{"formula": "Sr9Te3Se2S4", "sg": "P-3m1", "xc": "ML-r2SCAN+rVV10", "F_vib(298 K) [meV/atom]": -41}
{"formula": "SnAs3Ir8", "sg": "P-62m", "xc": "ML-DFT-r2SCAN", "F_vib(298 K) [meV/atom]": -35}
{"formula": "NiIr4VS8", "sg": "R3m", "xc": "ML-DFT-r2SCAN", "F_vib(298 K) [meV/atom]": 12}
{"formula": "LuAu3O6", "sg": "P-3m1", "xc": "ML-DFT-r2SCAN", "F_vib(298 K) [meV/atom]": 27}
{"formula": "AsSe2", "sg": "P-1", "xc": "ML-r2SCAN+rVV10", "F_vib(298 K) [meV/atom]": -45}
{"formula": "Y8InGa5C5N7", "sg": "R-3m", "xc": "ML-DFT-r2SCAN", "F_vib(298 K) [meV/atom]": 29}
{"formula": "BiLa6O8", "sg": "Fm-3m", "xc": "ML-DFT-r2SCAN", "F_vib(298 K) [meV/atom]": -5}
{"formula": "LiB3H8", "sg": "P-3", "xc": "ML-r2SCAN+rVV10", "F_vib(298 K) [meV/atom]": 185}
{"formula": "GeS2", "sg": "Fdd2", "xc": "ML-r2SCAN+rVV10", "F_vib(298 K) [meV/atom]": -4}
{"formula": "SnB6P2F24", "sg": "Pm-3m", "xc": "ML-r2SCAN+U+rVV10", "F_vib(298 K) [meV/atom]": 42}
{"formula": "CsNa2P11", "sg": "R32", "xc": "ML-r2SCAN+rVV10", "F_vib(298 K) [meV/atom]": -4}
{"formula": "LiCdInS3", "sg": "Cm", "xc": "ML-r2SCAN+rVV10", "F_vib(298 K) [meV/atom]": -10}
{"formula": "LiYZrSe4", "sg": "Imma", "xc": "ML-r2SCAN+rVV10", "F_vib(298 K) [meV/atom]": -28}
{"formula": "CaGa2As2", "sg": "P63/mmc", "xc": "ML-r2SCAN+rVV10", "F_vib(298 K) [meV/atom]": -23}
{"formula": "La3PS3", "sg": "Pnma", "xc": "ML-DFT-r2SCAN", "F_vib(298 K) [meV/atom]": -22}
{"formula": "La2LiVO6", "sg": "P21/c", "xc": "ML-DFT-r2SCAN", "F_vib(298 K) [meV/atom]": 31}
{"formula": "RbMgAs", "sg": "P4/nmm", "xc": "ML-DFT-r2SCAN", "F_vib(298 K) [meV/atom]": -36}
{"formula": "Rb2Sr6Sb5HB", "sg": "Cmm2", "xc": "ML-r2SCAN+rVV10", "F_vib(298 K) [meV/atom]": -46}
{"formula": "CaZr(AsO4)2", "sg": "I-4m2", "xc": "ML-DFT-r2SCAN", "F_vib(298 K) [meV/atom]": 51}
{"formula": "ScCo2Al2", "sg": "I4/mmm", "xc": "ML-DFT-r2SCAN", "F_vib(298 K) [meV/atom]": 8}
{"formula": "ZnAl2TeSe3", "sg": "P3", "xc": "ML-r2SCAN+rVV10", "F_vib(298 K) [meV/atom]": -21}
{"formula": "K2IrBr4Cl2", "sg": "I4/mmm", "xc": "ML-r2SCAN+rVV10", "F_vib(298 K) [meV/atom]": -55}
{"formula": "AgCd2BO4", "sg": "Pmn21", "xc": "ML-DFT-r2SCAN", "F_vib(298 K) [meV/atom]": 29}
{"formula": "Sr2Tl2Mn4O11", "sg": "Cmmm", "xc": "ML-r2SCAN+U", "F_vib(298 K) [meV/atom]": 24}